# Learned estimates of DFT results for known or invented materials

ML-r2SCAN+rVV10 run on amorphous Si43Al24B21Ca12 oxide (remark: a learned potential made the glass) finished: formation energy = -2.99 eV/atom
ML-r2SCAN+rVV10 run on amorphous Zn66Si22Sn12 oxide (remark: a learned potential made the glass) finished: formation energy = -1.99 eV/atom